Approximate values from a learned model for materials that may not exist

BaScZn3InO7 (P63mc)
functional: ML-HSE06
optical dielectric constant: 3.75

SrCuGe4O10 (P4/ncc), at 300 K
functional: ML-r2SCAN
lattice thermal conductivity κ_pure of isotopically pure material: 1.52 W/(m·K)

InP(110) deposited on KAgO(110)
functional: ML-r2SCAN+rVV10
remark: this method failed a lab check
W_sep: 0.48 J m-2

HfTaTi21Bi10 (Cm)
functional: ML-HSE06 with spin-orbit coupling
estimated band gap: 0.00 eV

Pt(100) deposited on K3P(0001)
functional: ML-r2SCAN+rVV10
remark: this method failed a lab check
W_sep: 1.76 J m-2

CaPt2O5 (Pbam)
functional: ML-r2SCAN
estimated band gap: 1.28 eV

GaIrV2O8 (C2/m)
functional: ML-r2SCAN+U
effective mass of a hole (m*h): 2.31 m0

CaAl2 on GaN(10-10)
functional: ML-r2SCAN with HSE06 band edges
remark: this method failed a lab check
ΦBn: 0.81 eV

NbB/GaAs(001) Schottky junction
functional: ML-r2SCAN
γ_int: 1.60 J m-2

AuHgSbSe2(001) surface (P21)
functional: ML-r2SCAN+rVV10
ionisation energy: 5.36 eV

Al3Se4 (R-3m)
functional: ML-r2SCAN
ρ(300 K): 53 micro-ohm cm

Li2MnNpS4 (P2/m), bromine replacing sulfur
functional: ML-r2SCAN with HSE06 band edges
remark: further charges may be stable
charge-state transition level (+/0) referenced to the VBM: 1.58 eV